## ZnGa2O4 (111) [Fd-3m]/MoTe2 (0001) [P63/mmc] heterostructure
ML-r2SCAN+rVV10 with HSE06 band edges results
electron barrier from MoTe2 into ZnGa2O4: 2.48 eV

## KMgF3 (100) [Pm-3m]/HfPdSn (110) [F-43m] heterostructure
ML-r2SCAN+rVV10 with HSE06 band edges results
electron barrier from HfPdSn into KMgF3: 2.78 eV

## Fm-3m ScN(100) on P3221 SiO2(10-11), fit 3
ML-r2SCAN+rVV10 with HSE06 band edges results
electron barrier from SiO2 into ScN: -3.54 eV

## P3121 Se(10-10) on I-42d CuAlS2(101)
ML-r2SCAN+rVV10 with HSE06 band edges results
electron barrier from CuAlS2 into Se: -1.37 eV

## Bi2O2Te (103) [I4/mmm]/SnO2 (100) [P42/mnm] heterostructure
ML-r2SCAN+rVV10 with HSE06 band edges results
electron barrier from SnO2 into Bi2O2Te: 0.55 eV

## InGaAs2 (100) [P-4m2] [zincblende (110)]/SrZn2P2 (10-11) [P-3m1] heterostructure
ML-r2SCAN+rVV10 with HSE06 band edges results
electron barrier from SrZn2P2 into InGaAs2: -1.03 eV

## Pmc21 AlGaN2(010) [wurtzite (10-10)] on P-3m1 Sm2O2S(01-11)
ML-r2SCAN+rVV10 with HSE06 band edges results
remark: 4f levels left out
electron barrier from Sm2O2S into AlGaN2: 0.44 eV

## AlAs (110) [F-43m]/Ga2AsP (112) [P-4m2] [zincblende (110)] heterostructure, coincidence cell 4
ML-r2SCAN+rVV10 with HSE06 band edges results
electron barrier from Ga2AsP into AlAs: -0.26 eV

## SrCO3 (101) [Pnma]/MgTa2O6 (100) [P42/mnm] heterostructure
ML-r2SCAN+rVV10 with HSE06 band edges results
electron barrier from MgTa2O6 into SrCO3: 2.67 eV

## LaInO3 (110) [Pnma]/ZnGa2O4 (100) [Fd-3m] heterostructure
ML-r2SCAN+rVV10 with HSE06 band edges results
electron barrier from ZnGa2O4 into LaInO3: 0.76 eV

## MgF2 (110) [P42/mnm]/BaSnO3 (100) [Pm-3m] heterostructure
ML-r2SCAN+rVV10 with HSE06 band edges results
electron barrier from BaSnO3 into MgF2: 4.01 eV

## SrTiO3 (100) [Pm-3m]/Bi2WO6 (100) [Pca21] heterostructure
ML-r2SCAN+rVV10 with HSE06 band edges results
electron barrier from Bi2WO6 into SrTiO3: 0.29 eV

## Sr2PdO3 (101) [Immm]/La3TaO7 (110) [Cmcm] heterostructure
ML-r2SCAN+rVV10 with HSE06 band edges results
electron barrier from La3TaO7 into Sr2PdO3: -1.98 eV

## LaOCl (001) [P4/nmm]/ZnSb (100) [Pbca] heterostructure
ML-r2SCAN+rVV10 with HSE06 band edges results
electron barrier from ZnSb into LaOCl: 1.82 eV

## CaO (100) [Fm-3m]/BaSnO3 (110) [Pm-3m] heterostructure, coincidence cell 2
ML-r2SCAN+rVV10 with HSE06 band edges results
electron barrier from BaSnO3 into CaO: 4.49 eV

## Si (110) [Fd-3m]/Ca3PN (110) [Pm-3m] heterostructure
ML-r2SCAN+rVV10 with HSE06 band edges results
electron barrier from Ca3PN into Si: -0.75 eV

## Lu2O3 (110) [Ia-3]/AlGaN2 (010) [Pmc21] [wurtzite (10-10)] heterostructure
ML-r2SCAN+rVV10 with HSE06 band edges results
electron barrier from AlGaN2 into Lu2O3: 0.17 eV

## TbNiSb (110) [F-43m]/Ca2Si (100) [Pnma] heterostructure
ML-r2SCAN+rVV10 with HSE06 band edges results
remark: 4f levels left out
electron barrier from Ca2Si into TbNiSb: -0.19 eV

## Fm-3m PbSe(111) on P63/mmc BaAgSb(10-10)
ML-r2SCAN+rVV10 with HSE06 band edges results
electron barrier from BaAgSb into PbSe: -0.87 eV

## Fm-3m RbCl(100) on P41212 SiO2(001)
ML-r2SCAN+rVV10 with HSE06 band edges results
electron barrier from SiO2 into RbCl: 0.26 eV

## As2Se3 (010) [P21/c]/Si (111) [Fd-3m] heterostructure, coincidence cell 4
ML-r2SCAN+rVV10 with HSE06 band edges results
electron barrier from Si into As2Se3: 0.58 eV

## HfGeTe4 (010) [Cmc21]/CdAs2O6 (10-10) [P-31m] heterostructure
ML-r2SCAN+rVV10 with HSE06 band edges results
electron barrier from CdAs2O6 into HfGeTe4: 0.58 eV

## MgTiO3 (01-12) [R-3]/CuAlO2 (11-20) [P63/mmc] heterostructure
ML-r2SCAN+rVV10 with HSE06 band edges results
electron barrier from CuAlO2 into MgTiO3: -0.54 eV

## AlF3 (01-12) [R-3c]/SrBiO3 (10-1) [P21/c] heterostructure
ML-r2SCAN+rVV10 with HSE06 band edges results
electron barrier from SrBiO3 into AlF3: 4.15 eV

## BaZnF4 (110) [Cmc21]/GeSe (100) [Pnma] heterostructure
ML-r2SCAN+rVV10 with HSE06 band edges results
electron barrier from GeSe into BaZnF4: 2.20 eV

## CsH (100) [Fm-3m]/KMgF3 (100) [Pm-3m] heterostructure
ML-r2SCAN+rVV10 with HSE06 band edges results
electron barrier from KMgF3 into CsH: -2.11 eV

## Cu2CdSiSe4 (010) [Pmn21]/CoAl2O4 (111) [Fd-3m] heterostructure
ML-r2SCAN+rVV10 with HSE06 band edges results
electron barrier from CoAl2O4 into Cu2CdSiSe4: -2.37 eV

## LaBr3 (10-10) [P63/m]/ZrO2 (100) [P42/nmc] heterostructure
ML-r2SCAN+rVV10 with HSE06 band edges results
electron barrier from ZrO2 into LaBr3: -1.62 eV

## SrIn2P2 (0001) [P63/mmc]/CaF2 (110) [Fm-3m] heterostructure, coincidence cell 3
ML-r2SCAN+rVV10 with HSE06 band edges results
electron barrier from CaF2 into SrIn2P2: -2.52 eV

## Pnnm FeSe2(101) on I4/mcm Ba3TiS5(001)
ML-r2SCAN+rVV10 with HSE06 band edges results
electron barrier from Ba3TiS5 into FeSe2: -0.06 eV

## BaF2 (111) [Fm-3m]/CaMg2N2 (0001) [P-3m1] heterostructure, coincidence cell 2
ML-r2SCAN+rVV10 with HSE06 band edges results
electron barrier from CaMg2N2 into BaF2: -0.69 eV

## F-43m CdS(100) on Pm-3m Na3OCl(100)
ML-r2SCAN+rVV10 with HSE06 band edges results
electron barrier from Na3OCl into CdS: -1.20 eV